Surrogate-model predictions

Within surrogate HSE06 hybrid DFT, a nearest-neighbor Be_{Si}–Ag_{Si} pair in 4H-carborundum (remark: shallow levels aren't counted) is found to have an E(2-/-) - E_VBM of 1.3 eV.
Within estimated HSE06 hybrid DFT, W on Al's site next to Y on Al's site in α-Al2O3 [R-3c] (remark: shallow levels aren't counted) is found to have an E(2+/3+) - E_VBM of 2.5 eV.
Al on Si's site next to W on Si's site in HfSiO4 [I41/amd] was studied in ML-HSE06 hybrid DFT (remark: shallow levels aren't counted), where its E(-/0) - E_VBM equals 4.51 eV.
Within estimated HSE06 hybrid DFT, a nearest-neighbor P_{O}–B_{Ti} pair in anatase titanium(IV) oxide (remark: shallow levels aren't counted) is found to have an E(4+/6+) - E_VBM of 1.82 eV.
Within ML-HSE06 hybrid DFT, a nearest-neighbor Cu_{i}–Si_{Ga} pair in beta-gallium sesquioxide [C2/m] (remark: shallow levels aren't counted) is found to have an E(0/2+) - E_VBM of 3.7 eV.
Within estimated HSE06 hybrid DFT, a nearest-neighbor P_{F}–O_{F} pair in alpha-calcium difluoride (remark: shallow levels aren't counted) is found to have an E(0/+) - E_VBM of 4.62 eV.
Within surrogate HSE06 hybrid DFT, Sb on Al's site next to interstitial F in rhombohedral LaAlO3 [R-3c] (remark: shallow levels aren't counted) is found to have an E(-/+) - E_VBM of 3.91 eV.
A vanadium interstitial complexed with an Y dopant on a Zn site in cubic zinc telluride was studied in ML-predicted HSE06 hybrid DFT (remark: shallow levels aren't counted), where its E(0/+) - E_VBM equals 1.75 eV.
A nearest-neighbor Te_{O}–Nb_{Sc} pair in cubic scandium sesquioxide [Ia-3] was studied in ML-HSE06 hybrid DFT (remark: shallow levels aren't counted), where its E(+/2+) - E_VBM equals 3.7 eV.
Within surrogate HSE06 hybrid DFT, Be on Hf's site next to interstitial Cr in HfZrO4 [Pc] (an ordered alloy) (remark: shallow levels aren't counted) is found to have an E(0/+) - E_VBM of 2.84 eV.
Within estimated HSE06 hybrid DFT, a nearest-neighbor W_{Ga}–Be_{In} pair in indium gallium zinc oxide [P2/m] (alloy with ordered site occupancy) (remark: shallow levels aren't counted) is found to have an E(0/+) - E_VBM of 2.9 eV.
Se on As's site next to Si on Ga's site in zinc-blende GaAs [F-43m] was studied in ML-HSE06 hybrid DFT (remark: shallow levels aren't counted), where its E(0/2+) - E_VBM equals 1.11 eV.
Within ML-HSE06 hybrid DFT, K on Al's site next to Zn on Al's site in wurtzite AlN [P63mc] (remark: shallow levels aren't counted) is found to have an E(+/2+) - E_VBM of 0.11 eV.
Within ML-estimated HSE06 hybrid DFT, a nearest-neighbor Vac_{Hf}–P_{O} pair in monoclinic hafnium(IV) oxide (remark: shallow levels aren't counted) is found to have an E(-/+) - E_VBM of 2.93 eV.
Within estimated HSE06 hybrid DFT, a nearest-neighbor F_{i}–Ca_{In} pair in zinc blende indium monophosphide [F-43m] (remark: shallow levels aren't counted) is found to have an E(2-/0) - E_VBM of 0.7 eV.
Within estimated HSE06 hybrid DFT, a nearest-neighbor C_{S}–B_{Mo} pair in molybdenite (moly disulfide) [P63/mmc] (remark: shallow levels aren't counted) is found to have an E(0/+) - E_VBM of 0.09 eV.
Within surrogate HSE06 hybrid DFT, a nearest-neighbor Li_{Zn}–C_{Se} pair in sphalerite zinc monoselenide (remark: shallow levels aren't counted) is found to have an E(3-/2-) - E_VBM of 1.91 eV.
Within surrogate HSE06 hybrid DFT, a nearest-neighbor Zn_{Y}–As_{Y} pair in cubic yttrium sesquioxide (remark: shallow levels aren't counted) is found to have an E(2+/3+) - E_VBM of 0.49 eV.
Within estimated HSE06 hybrid DFT, As on Cd's site next to Mn on Cd's site in zinc-blende CdTe [F-43m] (remark: shallow levels aren't counted) is found to have an E(-/0) - E_VBM of 1.32 eV.
Within estimated HSE06 hybrid DFT, a nearest-neighbor P_{Ge}–Cl_{Ge} pair in α-germanium (remark: shallow levels aren't counted) is found to have an E(0/+) - E_VBM of 0.46 eV.
Within estimated HSE06 hybrid DFT, Br on O's site next to Hf on Si's site in alpha-quartz SiO2 [P3221] (remark: shallow levels aren't counted) is found to have an E(+/2+) - E_VBM of 0.4 eV.
Within ML-HSE06 hybrid DFT, C on Si's site next to P on N's site in beta-Si3N4 [P63/m] (remark: shallow levels aren't counted) is found to have an E(2-/-) - E_VBM of 4.11 eV.
In on Ga's site next to interstitial vanadium (V, which isn't a vacancy) in wurtzite GaN [P63mc] was studied in estimated HSE06 hybrid DFT (remark: shallow levels aren't counted), where its E(2+/3+) - E_VBM equals 1.23 eV.
A nearest-neighbor Ni_{i}–S_{O} pair in m-zirconium(IV) oxide was studied in ML-HSE06 hybrid DFT (remark: shallow levels aren't counted), where its E(4+/6+) - E_VBM equals 1.05 eV.